| Crystal | Space group | Theory | Result |
|---|---|---|---|
| BaBiAlS₄ | #12 | ML-r²SCAN shifted to the HSE06 gap + spin-orbit coupling | maximum theoretical PV efficiency for a 0.5-micrometer-thick absorber (direct absorption only) 10.3 % |
| MgSnP₂ | #20 | ML-r²SCAN+rVV10 | phonon contribution to the Helmholtz free energy (T = 298 K) 0 meV/atom |